# Predictions of a model fitted to DFT for materials that may not exist (not calculations)

- DyMnTl3Te4 (I41md), temperature: 300: ML-r2SCAN+rVV10 mean lattice thermal conductivity with one isotope of each element at 300 K by the Boltzmann equation in r2SCAN 0.4 W/(m K)
- NaTaO3/SrTiO3 grown on AgTaO3(001): an ML model of a dielectric-dependent hybrid with spin–orbit coupling (remark: this method failed a lab check) electron barrier from the first layer into the second -0.4 eV
- BaLa2HfN4 (Cmcm): ML-HSE electronic permittivity 6.4
- Sn (I41/amd), dilute Ru solute: ML-r²SCAN heat of solution from its element 1.0 eV